monoclinic NaSCN·2H₂O (C2/c); ML-r2SCAN+rVV10; E_form -0.8 eV per atom
tetragonal Ba₃SiO₅ (I4/mcm), substitutional Cl on the O site (Cl_O); ML-DD-RSH-CAM (remark: further charges may be stable); E(+1/0) - E_VBM 6.0 eV
Ti₃AlN₂ MAX phase, Alᵢ migration, path: the easiest; ML-r2SCAN on a learned potential's paths; migration barrier Em 0.3 eV
monoclinic BaCuTe₂ (P2₁/c); ML-r²SCAN; shear elastic modulus 14 GPa
rhombohedral La₁₀Sb₂RuN₇ (R3); ML-r²SCAN; bulk modulus B0 85 GPa
a-Se₅₄Si₂₈S₁₈; ML-r2SCAN+D3 (remark: a learned potential made the glass); ΔEf -0.4 eV per atom
Pnma CaMnO₃(010)/P2₁2₁2₁ BeO₂H₂(001); ML-r2SCAN+rVV10 (remark: this method failed a lab check); interface separation energy 1.7 J m-2
amorphous P83Y10Lu7 oxide; ML-r2SCAN with HSE06's shift (remark: a learned potential made the glass; this method failed a lab check); estimated band gap energy by the Tauc method 7.3 eV